Estimated by a model fitted to DFT

Be substituting for Si and the Ga-on-Hf substitution side by side in hafnon (HfSiO4) was studied in ML-estimated HSE06 (remark: shallow levels aren't counted), where its transition level above valence band (0/-1) equals 1.15 eV.

Within ML-HSE06, Nb at a site normally held by Ce paired with a single W atom replacing Ce at nearest-neighbour distance in ceria (CeO2) [Fm-3m] (remark: shallow levels aren't counted) is found to have a thermodynamic charge transition level (+1/0) from the valence band of 3.08 eV.

Interstitial Y atoms in the +3 charge state in GaP [F-43m] (zinc-blende) was studied in ML-HSE06, where its migration barrier equals 1.87 eV.

Sn_Si + V_Si complex with charge -2 in SiC (3C) was studied in ML-estimated HSE06, where its migration energy equals 3.79 eV.

A B atom occupying a N site paired with a Cl_N substitution in hexagonal BN was studied in ML-predicted HSE06 (remark: shallow levels aren't counted), where its ε(0/-1) above the valence band maximum equals 4.96 eV.

Fe atom at an interstitial site carrying total charge +1 in ZrO2 (monoclinic) was studied in ML-predicted r2SCAN, where its diffusion barrier equals 2.73 eV.

A Sb_Si substitution next to Zn on the Si site in diamond cubic Si [Fd-3m] was studied in ML-HSE06, where its charge-neutral pair binding energy equals 1.69 eV.

Within ML-HSE06, Ca at a site normally held by W paired with one Hf atom in place of a host W atom at nearest-neighbour distance in bulk 2H-WSe2 is found to have a neutral binding energy of 0.92 eV.

Sr on La's site next to Zn on Al's site in rhombohedral LaAlO3 [R-3c] was studied in surrogate HSE06, where its association energy for Sr_La(-1) + Zn_Al(-1) → Sr_La–Zn_Al(-2) equals -0.15 eV.

Ru_Si–V_Si pair in fluorite-type CoSi2 was studied in ML-r2SCAN, where its migration enthalpy equals 1.99 eV.

A Li atom at an interstitial site beside Ge on the Al site in wurtzite AlN was studied in estimated HSE06 (remark: shallow levels aren't counted), where its transition level below conduction band (+2/0) equals 1.7 eV.

Interstitial vanadium diffusion in zinc-blende aluminum arsenide [F-43m, #216] (triply positive) was studied in ML-r2SCAN, where its migration barrier equals 1.45 eV.

Within estimated HSE06, Ca_int carrying total charge +2 in rhombohedral YOF is found to have a diffusion barrier of 1.9 eV.

The 0 state of Mo_Ga with a neighbouring V_Ga in Ga2O3 [C2/m] (β-phase) was studied in ML-estimated HSE06, where its hopping barrier for long-range diffusion equals 2.87 eV.

Zr occupying one Ge site paired with Mg at a site normally held by Ge at nearest-neighbour distance in rutile GeO2 was studied in surrogate HSE06, where its binding energy (positive if they attract) (Fermi level at the valence band's top) equals 0.32 eV.

One P atom in place of a host O atom paired with substitutional In on the Be site at nearest-neighbour distance in wurtzite BeO was studied in estimated HSE06, where its association energy for In_Be(+1) + P_O(+2) → In_Be–P_O(+3) equals 0.02 eV.

The N_S-Si_Mo complex in 2H-MoS2 was studied in ML-HSE06, where its binding energy of the pair in charge state 0 equals 0.24 eV.

Manganese hopping via vacancies in CdTe [F-43m] (zinc-blende, on Cd's site, paired with a vacancy of Cd, charge 0) was studied in ML-HSE06, where its migration barrier equals 1.46 eV.

Interstitial K atoms in the +1 charge state in zinc-blende InP was studied in surrogate r2SCAN, where its migration barrier equals 1.17 eV.

Within ML-predicted HSE06, F on O's site next to Se on O's site in monoclinic HfO2 (remark: shallow levels aren't counted) is found to have a +3/+1 charge-state transition energy above the VBM of 1.63 eV.

Diffusing Pt interstitials carrying total charge 0 in YF3 (orthorhombic) was studied in estimated r2SCAN, where its migration barrier equals 1.16 eV.

Within ML-HSE06, a Mg atom occupying a Si site next to a N atom at an interstitial site in α-quartz SiO2 (remark: shallow levels aren't counted) is found to have a -1/-2 charge-state transition energy above the VBM of 5.62 eV.

The Sc_In-V_Ga pair in CuAu-I ordered InGaAs2 (an ordered alloy) was studied in ML-HSE06, where its charge-conserving binding energy for Sc_In(0) + v_Ga(-1) → Sc_In–v_Ga(-1) equals 0.08 eV.

Strontium replacing a lanthanum atom paired with an extra, interstitial copper atom in A-La2O3 was studied in ML-HSE06 (remark: shallow levels aren't counted), where its +1/0 level relative to the VBM equals 2.18 eV.

Br in interstitial configuration, q = -1 in SnO2 (rutile) was studied in surrogate HSE06, where its migration barrier equals 0.31 eV.

Within ML-predicted r2SCAN, interstitial Sb in charge state +1 in θ-Al2O3 is found to have a diffusion barrier of 0.47 eV.

O substituting for C and a single F interstitial on neighbouring sites in diamond was studied in surrogate HSE06, where its binding energy (positive if they attract) (O_C(+1) + F_i(-1) → O_C–F_i(0)) equals 3.76 eV.

Within ML-predicted HSE06, an interstitial Ni atom in the first coordination shell of an empty O lattice site in anatase TiO2 [I41/amd] is found to have a binding energy at E_F = the host's own trapped hole's level of -0.22 eV.

The nearest-neighbour configuration of a single Ti atom replacing Zn and P at a site normally held by O in wurtzite ZnO [P63mc] was studied in estimated HSE06, where its pair binding energy at total charge +3 equals -0.64 eV.

Within ML-HSE06, the first-neighbour pair formed by the B_Zr substitutional defect and P substituting for Zr in Hf0.5Zr0.5O2 in hafnia's polar orthorhombic form, with Hf and Zr in alternate (001) planes is found to have an energy lowering upon pairing, B_Zr(+1) + P_Zr(+2) → B_Zr–P_Zr(+3) of 0.84 eV.

Within ML-HSE06, an interstitial Ga atom directly beside a single Mo atom replacing Ga in wurtzite GaN [P63mc] (remark: shallow levels aren't counted) is found to have a +4/+3 level, VBM-referenced of 0.49 eV.

Within ML-estimated HSE06, substitutional Zn on the Ga site and Sc substituting for Ga on neighbouring sites in zinc-blende GaSb [F-43m] is found to have a binding energy (positive if they attract) (Fermi level at the valence band's top) of 0 eV.